Predictions of a model fitted to DFT for known or invented materials (not simulated directly):

With ML-r2SCAN with hybrid band edges, we obtain for amorphous NScO4 on GaN (remark: a learned potential made the glass; this method failed a lab check) a conduction band offset ΔE_c (positive if lower in GaN) of 2.00 eV.
With ML-r2SCAN, we obtain for CuAsS2 (Pna21) an effective mass of a hole (m*_h) of 1.00 mₑ.
Calculations on In2GaCrO6 (R3) with ML-r2SCAN+U yield a predicted E_g of 2.15 eV.
With ML-r2SCAN, we obtain for a neutral O monovacancy (V(O)) in GaInO3 (R3c) (O-rich regime) a ΔE_f of 4.54 eV.
With ML-r2SCAN, we obtain for Pt8Au2Ba (C2/m) a predicted E_g of 0.00 eV.
With ML-r2SCAN+rVV10, we obtain for CsNiPS4 (P42/mnm) an E_f of -0.75 eV per atom.
With ML-r2SCAN+rVV10 with HSE06 band edges, we obtain for P-3m1 SrMg2Sb2(10-11) with a R-3c LaAlO3(10-14) overlayer a valence band offset ΔE_v (positive if lower in SrMg2Sb2) of -3.92 eV.
Calculations on amorphous Ga24Al17Ge7Se52 (at.%) with ML-r2SCAN (remark: a learned potential made the glass) yield a static dielectric constant of 12.3.
Calculations on amorphous Mg42Si21As37 (at.%) with ML-r2SCAN+rVV10 (remark: a learned potential made the glass) yield a ΔE_f of -0.36 eV per atom.
Calculations on a Nb6C5/6H-SiC(000-1) Schottky contact with ML-r2SCAN with HSE06 band edges (remark: this method failed a lab check) yield a Schottky barrier height for electrons of 0.29 eV.
Calculations on the CsTcO4(101) surface (I4_1/a) with ML-r2SCAN yield an ionization potential (IP) of 7.09 eV.
Calculations on BeAl4S7 (Amm2) with ML-PBEsol yield a B_0 of 38.5 GPa.